- ZrOsB (Pnma): ML-r2SCAN energy of zero-point lattice vibrations 51.2 meV/atom
- KSr2Th2UBr18 (R-3): ML-r2SCAN+rVV10 energy of zero-point lattice vibrations 17.8 meV/atom